amorphous Si36Al29Mg22Ti13 oxide
functional: an ML model of a learned potential
ρ: 2.71 g/cm³

amorphous GaGeS (atomic ratio Ga:Ge:S = 33:21:46)
functional: an ML model of a learned potential
ρ: 3.70 g/cm³

amorphous Si–Ti–O (19.7 at.% Si, 13.7 at.% Ti and 66.7 at.% O)
functional: an ML model of a learned potential
ρ: 2.75 g/cm³

amorphous Sr–Sc–O–N (23.5 at.% Sr, 23.5 at.% Sc, 41.9 at.% O and 11.1 at.% N)
functional: an ML model of a learned potential
ρ: 4.04 g/cm³

amorphous SbSeS (atomic ratio Sb:Se:S = 36:3:61)
functional: an ML model of a learned potential
ρ: 3.97 g/cm³

amorphous Sb9S80Te11
functional: an ML model of a learned potential
ρ: 3.01 g/cm³

amorphous Si54Cu34La7Ti5 oxide
functional: an ML model of a learned potential
ρ: 3.09 g/cm³

amorphous Si–Al–Y–O (17.2 at.% Si, 16.1 at.% Al, 3.3 at.% Y and 63.4 at.% O)
functional: an ML model of a learned potential
ρ: 2.73 g/cm³

amorphous Si–Sc–Mg–O–N (24.4 at.% Si, 9.1 at.% Sc, 2.9 at.% Mg, 59.7 at.% O and 3.8 at.% N)
functional: an ML model of a learned potential
ρ: 2.66 g/cm³

amorphous Ga15As14S71
functional: an ML model of a learned potential
ρ: 2.76 g/cm³

amorphous Mg–Si–Al–O (17.9 at.% Mg, 14.6 at.% Si, 8.1 at.% Al and 59.3 at.% O)
functional: an ML model of a learned potential
ρ: 2.68 g/cm³

amorphous Ta34La33Si33 oxide
functional: an ML model of a learned potential
ρ: 5.62 g/cm³

Si26Sb60Te14 glass (at.%)
functional: an ML model of a learned potential
ρ: 5.31 g/cm³

amorphous SbTe (atomic ratio Sb:Te = 9:91)
functional: an ML model of a learned potential
ρ: 6.01 g/cm³

amorphous SiS (atomic ratio Si:S = 13:87)
functional: an ML model of a learned potential
ρ: 1.85 g/cm³

amorphous Ge–O–N (35.8 at.% Ge, 49.4 at.% O and 14.8 at.% N)
functional: an ML model of a learned potential
ρ: 3.66 g/cm³

amorphous Si–Sr–Ti–O (27.8 at.% Si, 4.2 at.% Sr, 2.8 at.% Ti and 65.3 at.% O)
functional: an ML model of a learned potential
ρ: 2.52 g/cm³

amorphous Al–Mg–Si–O (16.7 at.% Al, 13.8 at.% Mg, 10.2 at.% Si and 59.3 at.% O)
functional: an ML model of a learned potential
ρ: 2.72 g/cm³

amorphous Ge–Sr–W–O (25.3 at.% Ge, 5.8 at.% Sr, 3.1 at.% W and 65.8 at.% O)
functional: an ML model of a learned potential
ρ: 3.84 g/cm³

amorphous GeAsSe (atomic ratio Ge:As:Se = 14:40:46)
functional: an ML model of a learned potential
ρ: 4.26 g/cm³

amorphous Si–Ta–Mg–Ti–O (19.6 at.% Si, 7.1 at.% Ta, 4.7 at.% Mg, 2.4 at.% Ti and 66.3 at.% O)
functional: an ML model of a learned potential
ρ: 3.50 g/cm³

amorphous GeSiAsSeS (atomic ratio Ge:Si:As:Se:S = 13:13:4:42:28)
functional: an ML model of a learned potential
ρ: 2.99 g/cm³

amorphous Si–La–Ti–O–N (18.3 at.% Si, 18.3 at.% La, 3.2 at.% Ti, 40.4 at.% O and 19.9 at.% N)
functional: an ML model of a learned potential
ρ: 4.75 g/cm³

Si25Sb24Te51 glass (at.%)
functional: an ML model of a learned potential
ρ: 4.93 g/cm³

amorphous Si48Sr28Al24 oxide
functional: an ML model of a learned potential
ρ: 3.07 g/cm³

amorphous Al–Si–Ti–O (21.8 at.% Al, 13.7 at.% Si, 1.5 at.% Ti and 63 at.% O)
functional: an ML model of a learned potential
ρ: 2.61 g/cm³

amorphous As75Y25 oxide
functional: an ML model of a learned potential
ρ: 3.98 g/cm³

amorphous Ge96Ta4 oxide
functional: an ML model of a learned potential
ρ: 3.30 g/cm³

amorphous Si–Al–Sc–O–N (25.2 at.% Si, 8.7 at.% Al, 5.5 at.% Sc, 38.2 at.% O and 22.4 at.% N)
functional: an ML model of a learned potential
ρ: 2.86 g/cm³

amorphous Si–La–Al–O–N (28.3 at.% Si, 8.4 at.% La, 1.5 at.% Al, 42.7 at.% O and 19.2 at.% N)
functional: an ML model of a learned potential
ρ: 3.61 g/cm³

amorphous Si85Mg15 oxynitride with 32% N
functional: an ML model of a learned potential
ρ: 2.61 g/cm³

amorphous Te–La–O (26.7 at.% Te, 8 at.% La and 65.3 at.% O)
functional: an ML model of a learned potential
ρ: 4.96 g/cm³